Machine-learning estimates, not calculations

diamond cubic Si (Fd-3m), interstitial Mn next to interstitial Na by ML-predicted HSE06 (remark: shallow levels aren't counted) => +1/0 charge-state transition energy above the VBM 1.06 eV
tetragonal SrTiO3, Sc on Ti's site next to interstitial Li by estimated HSE06 => neutral complex dissociation energy 2.99 eV
zinc-blende AlAs (F-43m), one Nb atom in place of a host Al atom with Ge on the Al sublattice as its nearest neighbour by ML-estimated HSE06 => E_B (neutral) 0.39 eV
m-HfO2, single Hf interstitial with the Y-on-Hf substitution as its nearest neighbour by ML-HSE06 => binding energy with the Fermi level at the host's own trapped hole's level 0.86 eV
SnO2, Cu_int [+3], rutile by ML-predicted r2SCAN => migration enthalpy 0.49 eV
β-Ga2O3, Cd on Ga's site next to S on O's site by ML-predicted HSE06 => energy gain upon Cd_Ga(-1) + S_O(0) → Cd_Ga–S_O(-1) 0.09 eV
InGaZnO4 (P2/m), nearest-neighbor pair of a H_i interstitial and zirconium on the zinc site, an ordered alloy by estimated HSE06 => binding energy at E_F = the valence band's top -0.49 eV
α-Al2O3, complex of substitutional Ba on the Al sublattice and Y replacing an Al atom by ML-HSE06 => Fermi-level-dependent binding energy at the conduction band's bottom 0.25 eV
wurtzite GaN, Sn on Ga's site next to interstitial C by ML-predicted HSE06 (remark: shallow levels aren't counted) => transition level below conduction band (+3/+2) 2.56 eV
cubic BN, complex of Al at a B site and substitutional Nb on the B sublattice by estimated HSE06 => binding energy (positive if they attract) (Fermi level at the valence band's top) 0.04 eV
CaF2 (Fm-3m), sulfur hopping via vacancies, fluorite-type, on F's site, paired with a vacancy of F, charge 0 by ML-estimated r2SCAN => migration barrier 1.81 eV
zircon-type HfSiO4, Ag at a Si site paired with a La atom occupying a Hf site by ML-HSE06 (remark: shallow levels aren't counted) => transition level above valence band (-3/-4) 3.28 eV